A fitted model's guesses for possibly hypothetical materials

ML-r2SCAN with HSE06's shift run on amorphous 51ZrO₂–40GeO₂–9SiO₂ (mol%) (remark: a learned potential made the glass; this method failed a lab check) finished: predicted Tauc-plot optical bandgap = 5.27 eV
ML-r²SCAN run on BaAcAsO5 (space group Pcca) finished: ion-clamped dielectric constant = 3.47
ML-r²SCAN run on intermetallic HfIr₅Ga₄ (space group No. 123) finished: unscreened plasma frequency = 5.07 eV
ML-r2SCAN+rVV10 with HSE06 band edges run on Ni(001) on Na2O(111) (antifluorite structure) finished: Schottky barrier Φn = 2.51 eV
ML-r²SCAN run on nickel aluminum arsenide (Ni₁₂Al₃As) (space group No. 123), (001) slab finished: surface energy σ = 2.02 J/m2
ML-r²SCAN run on amorphous 31.5Sc₂O₃–29.8Al₂O₃–38.7SiO₂ (mol%) (remark: a learned potential made the glass) finished: formation energy per atom (ΔEf) = -3.28 eV/atom
ML-r2SCAN+D4 run on Gd4C2Cl5 (space group C2/c) finished: G = 22.9 GPa
ML-r²SCAN run on zirconium rhodium silicide (ZrRhSi₂) (space group No. 62), (102) slab finished: surface energy σ = 1.87 J/m2
ML-r²SCAN run on yttrium sulfide (Y₂S₃) (space group No. 70) finished: average linear thermal expansion coefficient at 300 K = 9.7 ppm/°C
ML-r²SCAN run on thallium indium protactinium fluoride (Tl₂InPaF₈) (space group No. 119), (116) slab finished: surface energy σ = 0.18 J/m2
ML-r²SCAN run on a-ZrO₂ with an AlCo overlayer (remark: a learned potential made the glass; this method failed a lab check) finished: Φm,eff = 3.88 eV
ML-r²SCAN run on La₂Ru₂Ge₂C (space group No. 12) finished: unscreened plasma frequency = 2.82 eV
ML-r2SCAN with HSE06's shift run on amorphous 80.6SiO₂–7.5Al₂O₃–11.8ZrO₂ (mol%) (remark: a learned potential made the glass; this method failed a lab check) finished: predicted Tauc-plot optical bandgap = 5.96 eV
ML-r²SCAN run on amorphous 77Al₂O₃–23SiO₂ (mol%) (remark: a learned potential made the glass) finished: formation energy per atom (ΔEf) = -3.08 eV/atom
ML-r²SCAN run on scandium titanium zirconium nitride (Sc₇Ti₂ZrN₁₀) (space group No. 12), (314̄) slab finished: workfunction = 2.36 eV
ML-r2SCAN+rVV10 run on a-Si₇₃N₂₇ (2.305 g/cc) (remark: a learned potential made the glass) finished: formation energy per atom (E_form) = -0.27 eV/atom